Surrogate-model predictions

Within estimated r2SCAN+rVV10, Ba2ZrS4(001) covered by K2Te(111) is found to have an interfacial work of separation of 0.36 J m⁻². Within estimated r2SCAN+rVV10, AlInAs2(100) [zincblende (110)] covered by MgF2(110) is found to have an interfacial work of separation of 0.41 J m⁻². B13C2(0001) covered by PtCoO2(0001) was studied in estimated r2SCAN+rVV10, where its interfacial work of separation equals 6.34 J m⁻². Within estimated r2SCAN+rVV10, P213 RhSi(110) on F-43m GaAs(110) (remark: this method failed a lab check: work of separation) is found to have an interfacial work of separation of 1.26 J m⁻². LiPd(10-11) covered by Cu2SnTe3(121) was studied in estimated r2SCAN+rVV10, where its interfacial work of separation equals 1.83 J m⁻². Nb3B2(100) covered by CuAl(10-1) was studied in estimated r2SCAN+rVV10, where its interfacial work of separation equals 3.76 J m⁻². Within estimated r2SCAN+rVV10, cubic CdS(100) covered by Sr3Sn2O7(100) is found to have an interfacial work of separation of 0.95 J m⁻². TiIr3(111) covered by Fe3Si(111) was studied in estimated r2SCAN+rVV10, where its interfacial work of separation equals 4.67 J m⁻². Within estimated r2SCAN+rVV10, Y2SiO5(20-1) covered by TiSb2(101) (remark: this method failed a lab check: work of separation) is found to have an interfacial work of separation of 1.09 J m⁻². W2C(111) covered by YZn(100) was studied in estimated r2SCAN+rVV10, where its interfacial work of separation equals 3.87 J m⁻². Fm-3m HoAs(100) on Fm-3m Pt(111) was studied in estimated r2SCAN+rVV10, where its interfacial work of separation equals 2.89 J m⁻². Within estimated r2SCAN+rVV10, Fm-3m MgS(100) on R-3 Ba2BiSbO6(01-12) is found to have an interfacial work of separation of 0.69 J m⁻². Within estimated r2SCAN+rVV10, BaHI(001) covered by NbSb2(10-1) (remark: this method failed a lab check: work of separation) is found to have an interfacial work of separation of 0.29 J m⁻². MgGeAs2(100) covered by YGe3(021) was studied in estimated r2SCAN+rVV10 (remark: this method failed a lab check: work of separation), where its interfacial work of separation equals 1.16 J m⁻². CoSi(111) covered by HfMo2(111) was studied in estimated r2SCAN+rVV10, where its interfacial work of separation equals 4.86 J m⁻². Within estimated r2SCAN+rVV10, I4/mmm Ba4As2O(110) on R-3m CuRhO2(10-14) is found to have an interfacial work of separation of 2.02 J m⁻². Y2BiO2(101) covered by ZrC(100) was studied in estimated r2SCAN+rVV10, where its interfacial work of separation equals 1.21 J m⁻². Within estimated r2SCAN+rVV10, V(111) covered by TiAl3(001) is found to have an interfacial work of separation of 3.95 J m⁻². Within estimated r2SCAN+rVV10, GaS(0001) covered by Na(110) (remark: this method failed a lab check: work of separation) is found to have an interfacial work of separation of 0.5 J m⁻². Within estimated r2SCAN+rVV10, Fd-3m HfMo2(100) on P4/mmm TaRu(110) is found to have an interfacial work of separation of 5.13 J m⁻². P63/mmc Zn(10-10) on I4/mmm Sr2TiO4(001) was studied in estimated r2SCAN+rVV10 (remark: this method failed a lab check: work of separation), where its interfacial work of separation equals 0.77 J m⁻². YGe(010) covered by NiSb(10-11) was studied in estimated r2SCAN+rVV10, where its interfacial work of separation equals 2.58 J m⁻². Within estimated r2SCAN+rVV10, GdGaO3(100) covered by Au(111) (remark: this method failed a lab check: work of separation) is found to have an interfacial work of separation of 1 J m⁻². Within estimated r2SCAN+rVV10, SrO(100) covered by HoMg(100) (remark: this method failed a lab check: work of separation) is found to have an interfacial work of separation of 1.81 J m⁻². Ni3N(11-21) covered by TiAl3(101) was studied in estimated r2SCAN+rVV10, where its interfacial work of separation equals 4.02 J m⁻². CdGeAs2(110) covered by TiSi2(001) (Cmcm) was studied in estimated r2SCAN+rVV10 (remark: this method failed a lab check: work of separation), where its interfacial work of separation equals 1.41 J m⁻². Within estimated r2SCAN+rVV10, Ar(111) covered by AgGaTe2(101) is found to have an interfacial work of separation of 0.14 J m⁻². Within estimated r2SCAN+rVV10, P63/mmc Ti(10-10) on Fm-3m PbF2(111) (remark: this method failed a lab check: work of separation) is found to have an interfacial work of separation of 2.56 J m⁻². Within estimated r2SCAN+rVV10, CeO2(111) covered by SrCl2(111) is found to have an interfacial work of separation of 0.38 J m⁻². Within estimated r2SCAN+rVV10, Hf2Te(001) covered by MgPd(110) is found to have an interfacial work of separation of 1.46 J m⁻². Within estimated r2SCAN+rVV10, P63/mmc Pt2Si3(0001) on Pm-3m LaSn3(111) is found to have an interfacial work of separation of 2.09 J m⁻². Tb2O2Te(103) covered by Li(110) was studied in estimated r2SCAN+rVV10 (remark: this method failed a lab check: work of separation), where its interfacial work of separation equals 1.29 J m⁻².